Values estimated by a neural network for possibly hypothetical materials:

Al2Zn2Cd4S9 (R3), interstitial H, in the growth that favours it most
functional: ML-r2SCAN+rVV10 with HSE06 band edges
remark: further charges may be stable
formation energy with Fermi level in mid gap: 1.36 eV

Te2SO7 (Pmn21), C on O's site, in the growth that favours it most
functional: ML-r2SCAN+rVV10 with HSE06 band edges
remark: further charges may be stable
formation energy with Fermi level in mid gap: 4.30 eV

Ga2TeS2 (Cc), Sn on Te's site, in the growth that favours it most
functional: ML-r2SCAN+rVV10 with HSE06 band edges
remark: further charges may be stable
formation energy with Fermi level in mid gap: 1.54 eV

O₅SbY₂ (C2), Yᵢ, in the growth that favours it most
functional: ML-r2SCAN with HSE06 band edges
remark: further charges may be stable
formation energy with Fermi level in mid gap: 4.01 eV

BeS₅Zn₄ (I4̄m2), Pdᵢ, in the growth that favours it most
functional: ML-r2SCAN with HSE06 band edges
remark: further charges may be stable
formation energy with Fermi level in mid gap: 2.38 eV

sinoite (N₂OSi₂), B_Si
functional: an ML model of the study of a defect (r2SCAN, against HSE06's band edges, with one trapped carrier's self-interaction removed)
remark: further charges may be stable
defect's formation energy in mid-gap, under the growth that favours it: 1.52 eV

chalcopyrite-type Sb₂SnZn, Ni_Zn, in the growth that favours it most
functional: ML-r2SCAN+rVV10 with HSE06 band edges
remark: further charges may be stable
formation energy with Fermi level in mid gap: 1.20 eV

F₅GaMg (C222₁), Siᵢ, in the growth that favours it most
functional: ML-r2SCAN with HSE06 band edges
remark: further charges may be stable
formation energy with Fermi level in mid gap: 1.49 eV

rock-salt AlN, Mg_Al
functional: an ML model of the study of a defect (r2SCAN, against HSE06's band edges, with one trapped carrier's self-interaction removed)
remark: further charges may be stable
defect's formation energy in mid-gap, under the growth that favours it: -1.06 eV

Mg2ZnS3 (Cc), interstitial H, in the growth that favours it most
functional: ML-r2SCAN with HSE06 band edges
remark: further charges may be stable
formation energy with Fermi level in mid gap: 1.93 eV

Sb8Se3Te9 (P-1), interstitial Te, in the growth that favours it most
functional: ML-r2SCAN+rVV10 with HSE06 band edges
remark: further charges may be stable
formation energy with Fermi level in mid gap: 1.63 eV

Ag₂CdGeS₄ (Pna2₁), Sb_Ge
functional: an ML model of the study of a defect (r2SCAN, against HSE06's band edges)
remark: further charges may be stable
defect's formation energy in mid-gap, under the growth that favours it: 0.70 eV